Source of all values: a machine-learned model estimating the named method's output, not calculations or measurements. Some random noise has been added.

The ML-predicted HSE06 functional places the binding energy (neutral pair relative to its separate neutral parts, positive if bound) for an extra Li atom between lattice sites and Ru substituting for Hf on neighbouring sites in monoclinic HfO2 at about 4.8 eV.
Property: pair binding strength (energy by which the neutral pair lies below its separate neutral constituents); system: the defect formed when the Sb vacancy captures one Nb atom in an interstitial position in zinc-blende GaSb; ML-predicted HSE06 value: about 2.2 eV.
The predicted neutral complex binding energy for an interstitial B atom with P occupying one O site as its nearest neighbour in MgO, using ML-predicted HSE06, is 4.8 eV.
Within ML-predicted HSE06, the neutral-pair binding energy for Sn substituting for Cu and the Ni interstitial in adjacent positions in the cuprite Cu2O lattice comes to 1.07 eV.
